Estimated by a model fitted to DFT

{"formula": "I4/mmm HfH2(112) on Pbca HfO2(001)", "xc": "ML-estimated r²SCAN+rVV10", "remark": "this method failed a lab check: work of separation", "W_sep [J/m^2]": 1.8}
{"formula": "MAX-phase Ti2GaN (0001) covered by cubic RuAl (100)", "xc": "ML-estimated r²SCAN+rVV10", "W_sep [J/m^2]": 6.09}